# Machine-learning estimates for real and hypothetical materials (not first-principles results)

We ran ML-r²SCAN shifted to the HSE06 gap on K3TlF4 in Amm2 and found that its direct absorption at 589 nm is 0.0 per μm.

When orthorhombic Ag5Mg in No. 65 is calculated with ML-r2SCAN, the interband ε2 (0.75 eV) is 16.8.

We ran ML-r²SCAN+rVV10 with HSE06 band edges on MAX-phase Ti2GaN (0001)/B1 LiH (100) (remark: this method failed a lab check) and found that its hole barrier is 3.33 eV.

We ran ML-r²SCAN+rVV10 shifted to the HSE06 gap on monoclinic As4ClNaO6 in No. 4 and found that its refractive index at long wavelengths is 1.90.

When Be28Cd3HgTe32 in P1 (at 300 K) is calculated with ML-r2SCAN, the frequency below which heat is carried (50%) is 36.0 cm-1.

We ran ML-r2SCAN on monoclinic Ac5Pd4Pt in No. 10 and found that its interband ε2 (2 eV) is 11.5.

When tetragonal Sn4Sr in No. 139 is calculated with ML-r2SCAN, the interband ε2 (5 eV) is 4.48.

We ran ML-r2SCAN on tetragonal PdPtSn2Sr in No. 129 and found that its highest plasma frequency is 5.28 eV.

When orthorhombic ordered CaZn1.5Mg0.5 in No. 69 is calculated with ML-r2SCAN, the reflectance (dip in reflectance) is 54.9 %.

When monoclinic C8H14Nb4O4Se2Zn in No. 15 is calculated with ML-r²SCAN+rVV10, the longitudinal sound speed is 3.43 km/s.

We ran ML-HSE06 on orthorhombic C10H10AuCl5N2 in No. 72 and found that its estimated band gap with spin-orbit coupling is 2.59 eV.

We ran ML-r2SCAN on orthorhombic CuSiY in No. 62 and found that its width of hyperbolic range is 0.000 eV.

We ran ML-r2SCAN on ZrRhCu in Imm2 and found that its interband ε2 (1.25 eV) is 21.5.

We ran ML-r2SCAN on cubic AlMoNi4Zr2 in No. 221 and found that its interband ε2 (0.75 eV) is 51.

We ran ML-r²SCAN with HSE06's shift on melt-quenched amorphous boron calcium oxide (Ca/(B+Ca) = 0.21) (remark: a learned potential made the glass; this method failed a lab check) and found that its refractive index at 633 nm is 1.580.

When Bi (0001) bonded to LiNbO3 (11−20) (lithium niobate type) is calculated with ML-r²SCAN+rVV10, the spacing is 2.53 Å.